Machine-learning estimates, not calculations

Calculations on Sn on C's site next to interstitial Cr in C (Fd-3m) with estimated HSE06 yield an energy lowering upon pairing, Sn_C(0) + Cr_i(0) → Sn_C–Cr_i(0) of 1.32 eV.
With surrogate HSE06, we obtain for Ti substituting for Zr directly beside Mn at a site normally held by Zr in monoclinic ZrO2 (remark: shallow levels aren't counted) a E(+3/+2) − E_VBM of 0.17 eV.